Machine-learning estimates, not calculations

compound, symmetry, system, theory, remark, result
MgO, -, "mobile interstitial Y carrying total charge +3, rock-salt", ML-estimated r2SCAN, -, activation energy for migration 2.74 eV
diamond, -, lanthanum substituting for carbon next to phosphorus replacing a carbon atom, ML-HSE06, shallow levels aren't counted, transition level above valence band (+2/+1) 1.25 eV
quartz-type GeO2, -, nitrogen replacing an oxygen atom paired with interstitial carbon, surrogate HSE06, -, "energy lowering upon pairing, N_O(-1) + C_i(+1) → N_O–C_i(0) 2.72 eV"
β-Ga2O3, C2/m, Ta_Ga-H_i pair, ML-HSE06, -, binding energy (Fermi level at mid-gap) -0.69 eV
zinc-blende ZnSe, -, C on Zn's site next to Ga on Se's site, ML-predicted HSE06, shallow levels aren't counted, thermodynamic +2/+1 level above the valence band 0.3 eV
HfZrO4, Pc, "Mn_Hf-Ti_Hf complex, an ordered alloy", surrogate HSE06, -, binding energy associated with Mn_Hf(-3) + Ti_Hf(-1) → Mn_Hf–Ti_Hf(-4) -0.26 eV
4H-SiC, -, Hf_i in the +2 charge state, surrogate HSE06, -, migration barrier 2.31 eV
monoclinic ZrO2, -, single N interstitial immediately neighbouring Sc occupying one Zr site, ML-predicted HSE06, -, energy released by the reaction Sc_Zr(-1) + N_i(+3) → Sc_Zr–N_i(+2) 1.25 eV
GaP, -, "Re atom at an interstitial site [+1], zinc-blende", ML-predicted HSE06, -, hopping barrier for long-range diffusion 1.19 eV
CaF2, -, "La interstitial with charge +3, fluorite-type", estimated HSE06, -, diffusion barrier 2.88 eV
wurtzite GaN, -, P at a site normally held by N as a nearest neighbour of the O interstitial, ML-HSE06, -, complex binding energy with E_F at the conduction band's bottom 0.18 eV
hexagonal La2O3, P-3m1, complex of a Sb atom occupying a La site and W in place of one La atom, ML-HSE06, shallow levels aren't counted, +4/+3 thermodynamic level below the CBM 2.73 eV
bixbyite Sc2O3, -, nearest-neighbour pair of one Ca atom in place of a host Sc atom and the F interstitial, ML-predicted HSE06, -, binding energy at E_F = the conduction band's bottom 0.07 eV
rhombohedral LaAlO3, R-3c, C on La's site next to Ti on La's site, ML-estimated HSE06, shallow levels aren't counted, E(-3/-4) − E_VBM 4.5 eV
silicon, -, Pd_Si-Te_Si pair, surrogate HSE06, -, binding energy (positive if they attract) (between neutral defects) 1.65 eV
germanium, -, O on Ge's site next to interstitial Li, ML-HSE06, shallow levels aren't counted, +1/0 level relative to the VBM 0.41 eV
α-Al2O3, -, Sb substituting for Al next to Ti on the Al site, surrogate HSE06, -, binding energy when E_F lies at the conduction band's bottom -0.01 eV
zinc-blende ZnS, F-43m, interstitial Fe atom immediately neighbouring Si on the Zn sublattice, ML-predicted HSE06, -, binding energy evaluated at the conduction band's bottom 0.67 eV
cubic Y2O3, Ia-3, nearest-neighbor pair of a P_O substitution and In in place of one Y atom, surrogate HSE06, -, stabilization energy of the pair in In_Y(-1) + P_O(-1) → In_Y–P_O(-2) 0.58 eV
cubic In2O3, -, complex of substitutional Hf on the In sublattice and Y on the In site, ML-HSE06, -, complex binding energy with E_F at the conduction band's bottom 0.07 eV
monoclinic HfO2, P21/c, P on the O sublattice directly beside a single In atom replacing Hf, estimated HSE06, -, binding energy for In_Hf(-1) + P_O(-1) → In_Hf–P_O(-2) 0.23 eV
cubic AlAs, -, Hf-on-Al substitution directly beside the N_As substitutional defect, estimated HSE06, -, reaction energy gain for Hf_Al(+1) + N_As(0) → Hf_Al–N_As(+1) 0.32 eV
zinc-blende SiGe, F-43m, "nearest-neighbor pair of a Na interstitial and Ca substituting for Si, an ordered alloy", estimated HSE06, -, complex binding energy for total charge 0 0.67 eV
zinc-blende GaAs, -, nearest-neighbour configuration of one As atom in an interstitial position and a single F interstitial, ML-estimated HSE06, -, binding energy (positive if they attract) (As_i(+1) + F_i(-1) → As_i–F_i(0)) 0.79 eV